Predictions of a model fitted to DFT for known or invented materials

| Crystal | Functional | Remark | ΔE_form [eV/atom] |
|---|---|---|---|
| melt-quenched amorphous Ti19.2La7.5W5.9O67.4 | ML-r²SCAN+rVV10 | a learned potential made the glass | -3.21 |
| melt-quenched amorphous Zr23.3La5.8Si3.1Ti2.1O65.7 | ML-r²SCAN+rVV10 | a learned potential made the glass | -3.62 |
| melt-quenched amorphous Hf24.7Si6.4Al2.7O66.2 | ML-r²SCAN+rVV10 | a learned potential made the glass | -3.53 |
| melt-quenched amorphous Si30.7Y9.2O30.1N30.1 | ML-r²SCAN+rVV10 | a learned potential made the glass | -2.17 |